The following values are all machine-learning estimates of the named functional's results, rather than calculations or measurements. Some random noise has been added.

This section concerns O at a site normally held by As as a nearest neighbour of the Na interstitial in zinc-blende GaAs, whose pair dissociation energy (energy needed to split the neutral pair into isolated neutral defects) in ML-predicted HSE06 is 0.7 eV.
With the ML-predicted HSE06 functional, the defect-defect binding energy for Sc at an interstitial site directly beside the Bi_Si substitutional defect in SiGe (F-43m) (remark: all defects neutral) works out to 0.28 eV.
For a vacancy whose nearest neighbours include two Se and two Bi in silicon, we find the ML-predicted HSE06 total binding energy (neutral cluster relative to all its separate neutral parts, positive if bound) to be 9.14 eV.
This section concerns a defect pair in SrTiO3 (I4/mcm) with Li substituting for Sr next to a vacancy on the O sublattice, whose binding energy (cost of moving the two defects far apart, all species neutral) in ML-predicted HSE06 is 2.99 eV.
In this work, the binding energy (energy released when two neutral defects form a neutral pair) for substitutional Pt on the Si site directly beside Bi occupying one Si site in SiGe, ordered as zinc blende (the real alloy is random) at the ML-predicted HSE06 level is 1.3 eV.
Turning to substitutional Na on the W site immediately neighbouring a single F atom replacing S in bulk 2H-WS2, the ML-predicted HSE06 pair binding energy (neutral charge states, negative if unbound) amounts to about 2.0 eV.
ML-predicted HSE06 neutral complex binding energy for zinc-blende CdTe containing Cu at an interstitial site and a single Al interstitial as nearest neighbours: 0.78 eV.
For the first-neighbour pair formed by the Sc-on-Si substitution and substitutional Mo on the Si site in silicon (remark: all defects neutral), we find the ML-predicted HSE06 defect-defect binding energy to be 2.3 eV.
Result for an interstitial Mo atom at an interface site in the YIn3/Si(001) stack (remark: an idealized interface), ML-predicted r2SCAN level, segregation energy (dopant energy at the best interface site minus that inside the semiconductor): -2.02 eV.
